Formula & Space group & Method & Remark & Result \\
\hline
(11-23)-oriented N1 Zr3 surface & R-3c, no. 167 & ML-RPBE & - & H adsorption energy (RPBE) -1.29 eV \\
amorphous Hf82N18 at 2.066 g/cm³ & - & ML-r2SCAN+rVV10 & a learned potential made the glass & elastic modulus (E) 120 GPa \\
H7 K5 Sr1 & Pmm2, no. 25 & ML-r2SCAN meta-GGA & - & ΔH_f -0.34 eV per atom \\
Ca3 P4 Ru2 & C2/m, no. 12 & ML-r2SCAN meta-GGA & - & bulk modulus B_0 83 GPa \\